Surrogate-model predictions

According to ML-estimated r²SCAN+rVV10, tetragonal SnO(001) covered by body-centered cubic Ra(100) (remark: this method failed a lab check: work of separation) has a work of interfacial separation of 0.5 J m-2.
According to ML-estimated r²SCAN+rVV10, P4/mmm FePt(101) on Pm-3m Na3OCl(110) (remark: this method failed a lab check: work of separation) has a work of interfacial separation of 0.6 J m-2.
At the ML-estimated r²SCAN+rVV10 level, orthorhombic BaSiN₂(010) covered by hexagonal Si₃N₄(101̄0) shows a work of interfacial separation of 2.3 J m-2.
At the ML-estimated r²SCAN+rVV10 level, orthorhombic AuSn₄(010) covered by orthorhombic V₃B₄(001) shows a work of interfacial separation of 3.1 J m-2.
According to ML-estimated r²SCAN+rVV10, the interface between W(110) and calcite-type MgCO₃(101̄4) (remark: this method failed a lab check: a work of adhesion's change between two substrates) has a work of separation (WoS) of 0.8 J m-2.
According to ML-estimated r²SCAN+rVV10, Cmcm LaRh(111) on P42/mnm GeO2(110) (remark: this method failed a lab check: work of separation) has a work of interfacial separation of 2.2 J m-2.
At the ML-estimated r²SCAN+rVV10 level, C2/m BaBiO3(111) on F-43m TbNiSb(110) shows a work of interfacial separation of 3 J m-2.
According to ML-estimated r²SCAN+rVV10, cubic Ir(111) covered by orthorhombic Ir₃Si₄(100) has a work of interfacial separation of 4.2 J m-2.
According to ML-estimated r²SCAN+rVV10, P63/mmc Mg(10-10) on P21/c LaVO4(010) (remark: this method failed a lab check: work of separation) has a work of interfacial separation of 0.7 J m-2.
At the ML-estimated r²SCAN+rVV10 level, TiO₂(101) (P4₂/mnm) covered by hexagonal Ti₂AlC(0001) (remark: this method failed a lab check: work of separation) shows a work of interfacial separation of 3.7 J m-2.
At the ML-estimated r²SCAN+rVV10 level, cubic Si(100) covered by cubic HfW₂(111) (remark: this method failed a lab check: work of separation) shows a work of interfacial separation of 4.3 J m-2.
According to ML-estimated r²SCAN+rVV10, B1 KF(100) covered by hexagonal InN(112̄0) has a work of interfacial separation of 0.4 J m-2.
At the ML-estimated r²SCAN+rVV10 level, tetragonal Mo₅Si₃(110) covered by tetragonal TaO₂(100) shows a work of interfacial separation of 2.2 J m-2.
According to ML-estimated r²SCAN+rVV10, Pm-3m Ni3Si(100) on Pm-3m BaMoO3(110) has a work of interfacial separation of 2 J m-2.
According to ML-estimated r²SCAN+rVV10, Pnnm OsAs2(101) on Cmcm SnSe(010) has a work of interfacial separation of 1.3 J m-2.
At the ML-estimated r²SCAN+rVV10 level, tetragonal BaTiO₃(110) covered by trigonal Ni₂In₃(101̄0) (remark: this method failed a lab check: work of separation) shows a work of interfacial separation of 0.9 J m-2.